{"compound": "amorphous Sb64Zn36 oxide", "method": "ML-DFT-r2SCAN", "remark": "a learned potential made the glass", "total dielectric constant (electronic + ionic)": 15}
{"compound": "Ra2ScSbO6", "space_group": "Fm-3m", "method": "ML-DFT-r2SCAN", "hole mass [m_e]": 2.3}
{"compound": "InxGa1−xAs (x = 0.375)/InxAl1−xAs (x = 0.625) interface (substrate: InP(110))", "method": "ML-HSE06 + spin-orbit coupling", "remark": "this method failed a lab check", "Ev(In0.375Ga0.625As) - Ev(In0.625Al0.375As) [eV]": 0.2}
{"compound": "ordered Cs1.5Rb0.5AgAs", "space_group": "Pm", "method": "ML-r²SCAN+rVV10", "CBM effective mass [m_e]": 0.4}
{"compound": "TiZn on ZrO2, interfacial oxygen 2 nm⁻²", "method": "ML-DFT-r2SCAN", "remark": "a learned potential made the glass; this method failed a lab check", "EWF [eV]": 3.8}
{"compound": "InTaY2O6", "space_group": "Pmn21", "method": "ML-DFT-HSE06", "predicted band-gap energy [eV]": 2.6}
{"compound": "In0.1875Al0.0625Ga0.75As/AlxGa1−xP (x = 0.5) interface (substrate: GaAs(110))", "method": "ML-HSE06 + spin-orbit coupling", "remark": "this method failed a lab check", "Ec(Al0.5Ga0.5P) - Ec(In0.1875Al0.0625Ga0.75As) [eV]": 0.1}
{"compound": "Mg2Ag5Sn", "space_group": "Pbam", "method": "ML-DFT-r2SCAN", "ΔEf [eV per atom]": -0.1}
{"compound": "(310) CaZr2F10 surface", "space_group": "C2/c", "method": "ML-DFT-r2SCAN", "surface energy per unit area [J m⁻²]": 0.4}
{"compound": "amorphous Ga76Sn15La9 oxide", "method": "ML-DFT-r2SCAN", "remark": "a learned potential made the glass", "total dielectric constant (electronic + ionic)": 13}
{"compound": "(01-15) NbFe2C2 surface", "space_group": "R-3m", "method": "ML-DFT-r2SCAN", "O adsorption energy (r2SCAN) [eV]": -0.8}
{"compound": "In0.8125Ga0.1875As0.3125P0.6875/In0.375Ga0.625As0.8125Sb0.1875 interface (substrate: GaSb(001))", "method": "ML-HSE06 + spin-orbit coupling", "remark": "this method failed a lab check", "Ec(In0.375Ga0.625As0.8125Sb0.1875) - Ec(In0.8125Ga0.1875As0.3125P0.6875) [eV]": -0.2}
{"compound": "NaAlSe2", "space_group": "Cc", "method": "ML-r²SCAN+rVV10", "ΔEf [eV per atom]": -1.2}
{"compound": "(110) CaScHg2 surface", "space_group": "Fm-3m", "method": "ML-r²SCAN+rVV10", "work function Φ [eV]": 3.5}
{"compound": "amorphous Ni78Ti22 oxide", "method": "ML-r²SCAN+rVV10", "remark": "a learned potential made the glass", "ΔEf [eV per atom]": -2.0}
{"compound": "cubic Si (111) with a cubic TmN (100) overlayer, coincidence cell 3", "method": "ML-r²SCAN+rVV10 with HSE06 band edges", "remark": "4f levels left out", "Ev(TmN) - Ev(Si) [eV]": -0.4}
{"compound": "(001) Ag3Ge2 surface", "space_group": "C2/m", "method": "ML-DFT-r2SCAN", "work function Φ [eV]": 4.4}
{"compound": "aluminum silicon hafnium oxide glass (Si/(Al+Si+Hf) = 0.35, Hf/(Al+Si+Hf) = 0.29)", "method": "ML-r²SCAN+rVV10", "remark": "a learned potential made the glass", "ΔEf [eV per atom]": -3.2}
{"compound": "NiRh2S4", "space_group": "Fd-3m", "system": "Ni–Rh exchange defect, charge: 0", "method": "ML-DFT-r2SCAN", "formation energy of a close antisite pair [eV]": 0.6}
{"compound": "calcium tantalum oxide glass (Ta/(Ca+Ta) = 0.21)", "method": "ML-r²SCAN+rVV10", "remark": "a learned potential made the glass", "volumetric mass density [g/cm3]": 4.3}
{"compound": "Li2BiNpO6", "space_group": "R-3", "method": "ML-DFT-HSE06", "predicted band-gap energy [eV]": 2.0}
{"compound": "Fe–B–P glass (71 at.% Fe, 14 at.% B and 15 at.% P)", "method": "ML-DFT-r2SCAN", "remark": "a learned potential made the glass", "volumetric mass density [g/cm3]": 7.0}
{"compound": "Ba2Ca2GeHI3", "space_group": "C2", "method": "ML-r²SCAN+rVV10", "predicted band-gap energy [eV]": 1.1}
{"compound": "tetragonal BiOCl (001)/cubic Ca3SnO (100)", "method": "ML-r²SCAN+rVV10", "remark": "this method failed a lab check", "work per unit area to separate the interface into two free surfaces [J m⁻²]": 0.7}